Surrogate-model predictions

estimated r²SCAN+rVV10 run on orthorhombic YSi(111)/tetragonal MgSiAs₂(100) (remark: this method failed a lab check: work of separation) finished: work of separation = 1.63 J/m²